Surrogate-model predictions

formula	system	theory	remark	result
polar orthorhombic HfO2	W on Hf's site next to interstitial H	ML-HSE06	shallow levels aren't counted	-1/-2 thermodynamic level (from VBM) 4.88 eV
3C-SiC	complex of one Ru atom in place of a host C atom and interstitial Cr at nearest-neighbour separation	estimated HSE06	shallow levels aren't counted	transition level for +3/+2 relative to the VBM 0.68 eV